Rough figures, taken from calculations and perturbed at random

When a pair made of C at the O position and a Na interstitial defect in low quartz (silicon dioxide) is calculated with approximate HSE06, the binding energy (positive if they attract) (between neutral defects) is 3.97 eV.

When a pair made of S at the As position and Sn at the Ga position in ZB gallium(III) arsenide is calculated with approximate HSE06, the binding energy (positive if they attract) (between neutral defects) is 0.77 eV.

We ran approximate HSE06 on Si on Y's site next to interstitial H in cubic Y2O3 (Ia-3) (remark: Si_Y–H_i(-2) has rearranged away from the named sites) and found that its binding energy (positive if they attract) (Si_Y(-1) + H_i(-1) → Si_Y–H_i(-2)) is 0.02 eV.

We ran approximate HSE06 on a pair made of Ta at the W position and a W vacancy in 2H-tungsten diselenide and found that its binding energy (positive if they attract) (Fermi level at the valence band's top) is 0.77 eV.

When a pair made of a substitutional Al atom and a H interstitial defect in diamond (carbon) is calculated with approximate HSE06, the binding energy (positive if they attract) (Al_C(-1) + H_i(-1) → Al_C–H_i(-2)) is -1.27 eV.

When a pair made of C at the N position and O at the N position in β-silicon nitride is calculated with approximate HSE06, the binding energy (positive if they attract) (C_N(-1) + O_N(+1) → C_N–O_N(0)) is 1.14 eV.

When a pair made of a substitutional Ga atom and a Ni interstitial defect in diamond cubic silicon is calculated with approximate HSE06, the binding energy (positive if they attract) (Ga_Si(-1) + Ni_i(0) + h⁺ → Ga_Si–Ni_i(0)) is 0.79 eV.

When a pair made of As at the Ge position and an O vacancy in tetragonal germania is calculated with approximate HSE06, the binding energy (positive if they attract) (As_Ge(+1) + v_O(0) → As_Ge–v_O(+1)) is 1.32 eV.